Surrogate-model predictions

| compound | theory | remark | result |
|---|---|---|---|
| Pm$\bar{3}$m Ti$_3$InN (111)/P$\bar{6}$m2 MoP (10$\bar{1}$1) junction | ML-estimated r²SCAN+rVV10 | - | interface separation energy 4 J/m^2 |
| Pnma Ir$_2$Si (010)/P6$_3$/mmc Nb$_2$GaC (0001) junction | ML-estimated r²SCAN+rVV10 | - | interface separation energy 5.8 J/m^2 |
| Pm$\bar{3}$m MgAu (111)/Pnma MoO$_3$ (100) junction | ML-estimated r²SCAN+rVV10 | this method failed a lab check: work of separation | interface separation energy 1.7 J/m^2 |
| P6$_3$/mmc NiSb (10$\bar{1}$0)/Pm$\bar{3}$m ThTe (100) junction | ML-estimated r²SCAN+rVV10 | - | interface separation energy 3.1 J/m^2 |
| Cmcm NiB(110) on P63/mmc Ru(10-11) | ML-estimated r²SCAN+rVV10 | - | interface separation energy 4 J/m^2 |
| Fm$\bar{3}$m YSe (100)/P4/mmm MnPt (101) junction | ML-estimated r²SCAN+rVV10 | - | interface separation energy 2 J/m^2 |
| Fd$\bar{3}$m PrMg$_2$ (110)/P3$_1$21 Te (10$\bar{1}$0) junction | ML-estimated r²SCAN+rVV10 | this method failed a lab check: work of separation | interface separation energy 2.5 J/m^2 |
| Pm$\bar{3}$m SrMg (111)/P6/mmm SrAg$_5$ (11$\bar{2}$1) junction | ML-estimated r²SCAN+rVV10 | - | interface separation energy 1.6 J/m^2 |
| P6$_3$/mmc Ti (10$\bar{1}$1)/Fm$\bar{3}$m Pd (100) junction | ML-estimated r²SCAN+rVV10 | - | interface separation energy 5.9 J/m^2 |
| P63/mmc Ti2GaN(0001) on P63/mcm Hf5Si3(10-10) | ML-estimated r²SCAN+rVV10 | - | interface separation energy 4.6 J/m^2 |
| I$\bar{4}$2d AgGaS$_2$ (101)/Fm$\bar{3}$m KH (110) junction | ML-estimated r²SCAN+rVV10 | - | interface separation energy 0.8 J/m^2 |
| Pm$\bar{3}$n V$_3$Sb (100)/Fm$\bar{3}$m TiN (100) junction | ML-estimated r²SCAN+rVV10 | - | interface separation energy 2.6 J/m^2 |
| Co(0001) on TiSi(001) (FeB structure) | ML-estimated r²SCAN+rVV10 | this method has passed no lab check, and failed one on pairs that react | work of interfacial separation per unit area 3.5 J/m^2 |
| Fm$\bar{3}$m Pb (100)/C2/m Sb$_2$AsS$_2$ (20$\bar{1}$) junction | ML-estimated r²SCAN+rVV10 | this method failed a lab check: work of separation | interface separation energy 0.5 J/m^2 |
| P63mc MoN(11-20) on P6/mmm BaAg5(0001) | ML-estimated r²SCAN+rVV10 | - | interface separation energy 2.4 J/m^2 |
| P2$_1$/c LaTaO$_4$ (100)/Fd$\bar{3}$m ZnAl$_2$O$_4$ (110) junction | ML-estimated r²SCAN+rVV10 | - | interface separation energy 1.6 J/m^2 |
| Im-3m Mo(100) on I4/mcm Co2B(101) | ML-estimated r²SCAN+rVV10 | - | interface separation energy 5.2 J/m^2 |
| Pm$\bar{3}$m Ti$_3$AlN (100)/C2/m BiSe$_2$ (100) junction | ML-estimated r²SCAN+rVV10 | this method failed a lab check: work of separation | interface separation energy 2.9 J/m^2 |
| Pm$\bar{3}$n Nb$_3$Te (111)/Fd$\bar{3}$m YPt$_2$ (100) junction | ML-estimated r²SCAN+rVV10 | - | interface separation energy 3.2 J/m^2 |
| Fm$\bar{3}$m Rh (111)/P$\bar{3}$m1 CaO$_2$H$_2$ (0001) junction | ML-estimated r²SCAN+rVV10 | this method failed a lab check: work of separation | interface separation energy 0.6 J/m^2 |
| Fm-3m CsH(100) on F-43m ZnTe(100) | ML-estimated r²SCAN+rVV10 | - | interface separation energy 0.8 J/m^2 |
| Fm$\bar{3}$m ScS (100)/P6$_3$/mmc PdTe (0001) junction | ML-estimated r²SCAN+rVV10 | - | interface separation energy 1.7 J/m^2 |
| P2$_1$/m Nb$_2$Se$_3$ (10$\bar{1}$)/I4$_1$/amd CaCrO$_4$ (101) junction | ML-estimated r²SCAN+rVV10 | this method failed a lab check: work of separation | interface separation energy 0.5 J/m^2 |
| Fm$\bar{3}$m ThGe (100)/P4/nmm SnO (001) junction | ML-estimated r²SCAN+rVV10 | this method failed a lab check: work of separation | interface separation energy 0.7 J/m^2 |